These calculated values have been blurred a little, so none is exact.

If you need the electron barrier from In$_{0.625}$Al$_{0.375}$As into In$_{0.75}$Ga$_{0.25}$As$_{0.8125}$P$_{0.1875}$ for In$_{x}$Al$_{1-x}$As (x = 0.625)/In$_{0.75}$Ga$_{0.25}$As$_{0.8125}$P$_{0.1875}$, coherently strained to (001)-oriented InP, approximate HSE06 with spin–orbit coupling gives -0.3 eV.
With approximate r²SCAN, the intergranular segregation free energy for Ta solute in Mo at 650 K is about -0.2 eV.
Checked the approximate r²SCAN intergranular segregation free energy for P solute in Ru at 600 K and got -1.5 eV.
Property: binding energy E$_{b}$ ((N$_{\mathrm{Si}}$-Zn$_{\mathrm{Si}}$)[0] from N$_{\mathrm{Si}}$[+] + Zn$_{\mathrm{Si}}$[-], isolated defects minus complex); system: N on Si's site next to Zn on Si's site in diamond cubic Si (Fd-3m); approximate r²SCAN value: about 2.18 eV.
Evaluating the electron injection barrier for the cubic TaC(100)/rhombohedral B$_{6}$P(10$\bar{1}$1) interface (remark: this method failed a lab check: a barrier's change between two metals on one substrate) with approximate r²SCAN+rVV10 with HSE06 band edges gives 1.13 eV.
We consider the indium-vacancy pair (In$_{\mathrm{Zn}}$–V$_{\mathrm{Se}}$) in zinc blende ZnSe, for which the approximate r²SCAN binding energy E$_{b}$ ((In$_{\mathrm{Zn}}$-V$_{\mathrm{Se}}$)[+] from In$_{\mathrm{Zn}}$[+] + V$_{\mathrm{Se}}$[0], isolated defects minus complex) is about 1.33 eV.
Next is the B-on-Si defect in atomic layer 3 (site 4, next to 4 Si atoms) of the Si/amorphous Ti$_{0.50}$Si$_{0.50}$ junction, sample 14, where approximate HSE06 with spin–orbit coupling puts the impurity segregation energy from the bulk at about -0.7 eV.
We report the approximate r²SCAN peak energy of the highest guest-atom jump for V$_{\mathrm{W}}$-mediated Au$_{\mathrm{W}}$ diffusion in W (wolfram) (Im$\bar{3}$m, no. 229, bcc) as 0.87 eV.
The approximate HSE06 metastable charge-state transition level (0/+) under the CBM for the tin-hydrogen pair (Sn$_{\mathrm{Si}}$–H$_{\mathrm{i}}$) in diamond cubic elemental silicon is 0.76 eV.
The approximate HSE06 number for the charge-state transition level (2+/4+) under the CBM of the carbon-carbon pair (C$_{\mathrm{O}}$–C$_{\mathrm{Si}}$) in α-quartz silicon(IV) oxide (P3$_{2}$21, no. 154) (remark: C_O–C_Si(+4) may not be converged; the host may rearrange around C_O–C_Si(+4)) is about 7.1 eV.
Estimated segregation energy E$_{seg}$ from the In$_{0.5}$Ga$_{0.5}$As interior for Sb incorporated on As or P sites at the In$_{0.5}$Ga$_{0.5}$As/InP(001) heterojunction interface (sheet concentration of 0.72×10¹⁴ atoms/cm²) (approximate r²SCAN): about 0.0 eV.
The approximate HSE06 data give the binding energy E$_{b}$ (neutral defects, isolated defects minus complex) for the beryllium-vacancy pair (Be$_{\mathrm{Al}}$–V$_{\mathrm{N}}$) in w-aluminium nitride as about 4.70 eV.
Question: For V$_{\mathrm{Te}}$-mediated Cl$_{\mathrm{Te}}$ diffusion in CdTe (cadmium(II) telluride) (F$\bar{4}$3m, no. 216, zinc-blende, q=+3) (remark: The guest and the vacancy have formal charges of one sign, so they may repel, and be kept together only by the definition; The lowest form's or the saddle's largest moves, in the smaller cell and then in HSE06, add up to over 0.8 Å, so HSE06's value is less sure), what is the E$_{mig}$ for 3D diffusion in approximate HSE06? Answer: about 1.3 eV.
The entry for a bilayer with Mo$_{x}$W$_{1-x}$S$_{2}$ (x = 0.5) on top of ZrSeS (remark: this method failed a lab check: barrier for holes) records the approximate r²SCAN+rVV10 with HSE06 band edges hole barrier from ZrSeS into Mo$_{0.5}$W$_{0.5}$S$_{2}$ as about -0.03 eV.
As for the germanium-hafnium pair (Ge$_{\mathrm{Zr}}$–Hf$_{\mathrm{Zr}}$) in monoclinic zirconium oxide, the charge-state transition level (0/+) under the CBM with approximate HSE06 comes out at 4.21 eV.
Our approximate r²SCAN with HSE06 band edges estimate of the hole injection barrier for Ru$_{2}$Si/Si(111), with segregated Zn (remark: this method failed its lab check) is about 0.29 eV.
We consider P on Si's site next to Ti on Hf's site in HfSiO4 (I41/amd), for which the approximate HSE06 binding energy E$_{b}$ ((P$_{\mathrm{Si}}$-Ti$_{\mathrm{Hf}}$)[3-] from P$_{\mathrm{Si}}$[-] + Ti$_{\mathrm{Hf}}$[2-], isolated defects minus complex) is about 0.19 eV.
